{"formula": "Sb in Ti at 600 K", "xc": "ML-DFT (r2SCAN)", "grain boundary segregation free energy [eV]": -0.31}
{"formula": "Na impurity in Mo at T = 850 K", "xc": "ML-DFT (r2SCAN)", "grain boundary segregation free energy [eV]": -1.12}
{"formula": "I impurity in Ir at T = 550 K", "xc": "ML-DFT (r2SCAN)", "grain boundary segregation free energy [eV]": -1.81}
{"formula": "Cr impurity in Ag at T = 550 K", "xc": "ML-DFT (r2SCAN)", "grain boundary segregation free energy [eV]": -0.04}
{"formula": "I impurity in Ta at T = 800 K", "xc": "ML-DFT (r2SCAN)", "grain boundary segregation free energy [eV]": -1.21}
{"formula": "Ga impurity in Pt at T = 850 K", "xc": "ML-DFT (r2SCAN)", "grain boundary segregation free energy [eV]": -0.09}
{"formula": "Cd in Rh at 900 K", "xc": "ML-DFT (r2SCAN)", "grain boundary segregation free energy [eV]": -0.58}
{"formula": "Re impurity in Al at T = 700 K", "xc": "ML-DFT (r2SCAN)", "grain boundary segregation free energy [eV]": -0.29}
{"formula": "Mo impurity in Ni at T = 750 K", "xc": "ML-DFT (r2SCAN)", "grain boundary segregation free energy [eV]": -0.28}
{"formula": "O impurity in Cu at T = 750 K", "xc": "ML-DFT (r2SCAN)", "grain boundary segregation free energy [eV]": -0.81}
{"formula": "Mn impurity in Ti at T = 500 K", "xc": "ML-DFT (r2SCAN)", "grain boundary segregation free energy [eV]": -0.17}
{"formula": "Br impurity in Cu at T = 650 K", "xc": "ML-DFT (r2SCAN)", "grain boundary segregation free energy [eV]": -1.13}
{"formula": "H impurity in Pt at T = 850 K", "xc": "ML-DFT (r2SCAN)", "grain boundary segregation free energy [eV]": -0.11}
{"formula": "Fe in Al at 550 K", "xc": "ML-DFT (r2SCAN)", "grain boundary segregation free energy [eV]": -0.35}
{"formula": "Ba impurity in Mo at T = 600 K", "xc": "ML-DFT (r2SCAN)", "grain boundary segregation free energy [eV]": -2.54}
{"formula": "Se impurity in Rh at T = 700 K", "xc": "ML-DFT (r2SCAN)", "grain boundary segregation free energy [eV]": -1.09}
{"formula": "Mg impurity in Cu at T = 900 K", "xc": "ML-DFT (r2SCAN)", "grain boundary segregation free energy [eV]": -0.44}
{"formula": "Mo in Co at 500 K", "xc": "ML-DFT (r2SCAN)", "grain boundary segregation free energy [eV]": -0.28}
{"formula": "Te impurity in Pd at T = 900 K", "xc": "ML-DFT (r2SCAN)", "grain boundary segregation free energy [eV]": -0.49}
{"formula": "Mg in Ni at 900 K", "xc": "ML-DFT (r2SCAN)", "grain boundary segregation free energy [eV]": -0.55}
{"formula": "As impurity in Pd at T = 550 K", "xc": "ML-DFT (r2SCAN)", "grain boundary segregation free energy [eV]": -0.67}
{"formula": "Mg impurity in Ag at T = 550 K", "xc": "ML-DFT (r2SCAN)", "grain boundary segregation free energy [eV]": -0.14}
{"formula": "Tc impurity in Ta at T = 400 K", "xc": "ML-DFT (r2SCAN)", "grain boundary segregation free energy [eV]": -0.23}
{"formula": "B in Al at 750 K", "xc": "ML-DFT (r2SCAN)", "grain boundary segregation free energy [eV]": -0.77}